ML-r2SCAN meta-GGA gives monoclinic Ta2ScThC4 [No. 10] a shear modulus of 154 GPa. ML-r2SCAN meta-GGA gives a dilute Ag solute in Sn [I41/amd] a heat of solution from its element of 0.42 eV. an ML model of a dielectric-dependent hybrid + spin-orbit coupling predicts that the β-Al1.25Ga0.75O3/β-Ga2O3 interface, coherently strained to (−201)-oriented β-Al0.5Ga1.5O3 (remark: this method failed a lab check) has a hole barrier from the first layer into the second of -0.29 eV. ML-r2SCAN meta-GGA predicts that HfTaOx glass (Hf:Ta = 61:39) (remark: a learned potential made the glass) has a static dielectric constant of 18.9. ML-r2SCAN meta-GGA predicts that monoclinic Pd8RhCr2 [No. 12] has a plasma frequency of 2.88 eV. ML-r2SCAN meta-GGA predicts that amorphous Sb64Ta36 oxynitride with 28% N (remark: a learned potential made the glass) has a predicted gap with tail states of 2.27 eV. ML-r2SCAN meta-GGA predicts that an orthorhombic Au6Y5Ca(131) slab [No. 65] has a surface energy of 1.00 J/m2. ML-r2SCAN meta-GGA gives tetragonal Fe8V4Ca [No. 139] a plasma frequency of 2.52 eV. an ML model of the study of a defect (r2SCAN, against HSE06's band edges, with one trapped carrier's self-interaction removed) predicts that the point defect Co_Zn in orthorhombic Zn3Na2S4 [No. 72] (remark: further charges may be stable) has a defect's formation energy in mid-gap, under the growth that favours it of 0.08 eV. ML-RPBE predicts that a triclinic Ti3Rh2Sb7Te(01-1) slab [No. 1] has an adsorption energy of CO by RPBE of -1.23 eV. ML-r2SCAN meta-GGA gives amorphous In83Si10Mg7 oxide (remark: a learned potential made the glass) a static dielectric constant of 14.7. ML-RPBE gives a rhombohedral Ce2Ti9Si7W8Br2(10-17) slab [No. 166] an adsorption energy of H by RPBE of -0.88 eV. ML-r2SCAN on a learned potential's paths predicts that migration of the magnesium interstitial in tetragonal Pd5MgN [No. 123] (path: the easiest) has a migration barrier of 1.62 eV. ML-r2SCAN+rVV10 gives HfYSiOx glass (Hf:Y:Si = 59:36:5) (remark: a learned potential made the glass) a formation energy of -3.76 eV/atom. ML-r2SCAN meta-GGA predicts that an orthorhombic AlTiSi(110) slab [No. 63] has an adsorption energy of CH3 by r2SCAN of 0.21 eV. ML-r2SCAN meta-GGA gives the (110) surface of HfTh6In3Ni5 [P-4] a surface energy of 1.37 J/m2.